Surrogate-model predictions

Compound	Functional	Remark	Result
Fd3̄m YIr₂(110)/P2₁/c TaON(100) interface	ML-estimated r²SCAN+rVV10	this method failed a lab check: work of separation	work of separation per unit area 2.6 J/m²
Fd-3m Fe3O4(100) on Fm-3m LiF(100)	ML-estimated r²SCAN+rVV10	this method failed a lab check: work of separation	work of separation per unit area 1.4 J/m²
I4̄ Zr₃Te(101)/P6₃/mmc PdTe(101̄0) interface	ML-estimated r²SCAN+rVV10	-	work of separation per unit area 2.4 J/m²
Pm-3m NdCd(110) on Pm-3m TmTl(111)	ML-estimated r²SCAN+rVV10	-	work of separation per unit area 1.8 J/m²
Im3̄m Na(100)/Fm3̄m LiI(100) interface	ML-estimated r²SCAN+rVV10	this method failed a lab check: work of separation	work of separation per unit area 0.3 J/m²
Pm-3m TiIr3(100) on Pnma TiB(001)	ML-estimated r²SCAN+rVV10	-	work of separation per unit area 5.6 J/m²
Im3̄m K(100)/I4/mcm Zr₂Si(101) interface	ML-estimated r²SCAN+rVV10	-	work of separation per unit area 0.8 J/m²
Fm3̄m VH₂(110)/P6/mmm YSi₂(101̄1) interface	ML-estimated r²SCAN+rVV10	-	work of separation per unit area 1.9 J/m²
P6/mmm HfB₂(101̄1)/Cmcm TiSi₂(021) interface	ML-estimated r²SCAN+rVV10	-	work of separation per unit area 3 J/m²
P6₃/mcm Sc₅Ge₃(101̄1)/R3̄m RbLuSe₂(101̄4) interface	ML-estimated r²SCAN+rVV10	this method failed a lab check: work of separation	work of separation per unit area 1 J/m²
Fm3̄m Cu(110)/P6₃/mmc Zr(0001) interface	ML-estimated r²SCAN+rVV10	-	work of separation per unit area 3.6 J/m²
Fm3̄m TiN(100)/Pm3̄m RuAl(111) interface	ML-estimated r²SCAN+rVV10	-	work of separation per unit area 2.9 J/m²
R3̄m RbLaO₂(101̄4)/I4₁/amd TiO₂(112) interface	ML-estimated r²SCAN+rVV10	-	work of separation per unit area 0.7 J/m²
P4₂/n Zr₃Si(100)/P6̄m2 ZrTe(101̄0) interface	ML-estimated r²SCAN+rVV10	-	work of separation per unit area 1.9 J/m²
Bi(0001) on a RhSi(001) substrate	ML-estimated r²SCAN+rVV10	this method has passed no lab check, and failed one on pairs that react	interface separation energy 1 J/m²
Al3Sc(111) on Li2O(110) (antifluorite structure)	ML-estimated r²SCAN+rVV10	this method failed a lab check: a work of adhesion's change between two substrates	interface separation energy 1.3 J/m²